ML-HSE06 predicts that a tellurium antisite on the magnesium site in cubic Li₆MgTe₄ (Fd-3m, no. 227) (remark: further charges may be stable) has an ε(+1/0) − Ev of 0.77 eV.

ML-HSE06 predicts that a hydrogen interstitial in triclinic SrWON₂ (P1, no. 1) (remark: further charges may be stable) has an ε(+1/0) − Ev of 1.42 eV.

ML-r²SCAN+rVV10 with HSE06 band edges gives barium replacing rubidium in rhombohedral RbDyS₂ (R-3m, no. 166) (remark: further charges may be stable; 4f levels left out) an ε(+1/0) − Ev of 3.12 eV.

ML-r²SCAN with HSE06 band edges predicts that zirconium replacing silver in monoclinic NaAgAl₂S₄ (Pc, no. 7) (remark: further charges may be stable) has an ε(+1/0) − Ev of 2.84 eV.

ML-HSE06 predicts that holmium replacing mercury in tetragonal ordered Hg₀.₂₅Zn₀.₇₅Se (P-4m2, no. 115) (remark: further charges may be stable; 4f levels left out) has an ε(+1/0) − Ev of 1.55 eV.

ML-DD-RSH-CAM predicts that a missing sulfur atom in tetragonal Zr₃TiSe₃S₉ (P-42₁m, no. 113) (remark: further charges may be stable) has an ε(+1/0) − Ev of 0.39 eV.

ML-r²SCAN with HSE06 band edges gives a rhodium self-interstitial in cubic ZnRh₂Se₄ (Fd-3m, no. 227) (remark: further charges may be stable) an ε(+1/0) − Ev of 0.80 eV.

ML-r²SCAN with HSE06 band edges gives a gold self-interstitial in orthorhombic HAuS₂ (Pna2₁, no. 33) (remark: further charges may be stable) an ε(+1/0) − Ev of 1.41 eV.

ML-DD-RSH-CAM predicts that a missing selenium atom in orthorhombic KYZnSe₃ (Cmcm, no. 63) (remark: further charges may be stable) has an ε(+1/0) − Ev of 1.88 eV.

ML-HSE06 gives Sb vacancy in Na21LaHo7Sb15 (Pnma) (remark: further charges may be stable; 4f levels left out) an ε(+1/0) − Ev of 1.03 eV.

ML-HSE06 gives interstitial H in NaRhS2 (P-3m1) (remark: further charges may be stable) an ε(+1/0) − Ev of 1.22 eV.

ML-r²SCAN with HSE06 band edges predicts that N on O's site in KHCO2 (Pnna) (remark: further charges may be stable) has an ε(+1/0) − Ev of 1.87 eV.